Machine-learning estimates for materials that may not exist (not simulated directly):

Calculations on Ta2Ge3N (P21/m) with ML-DFT-r2SCAN yield a shear modulus of elasticity of 106 GPa.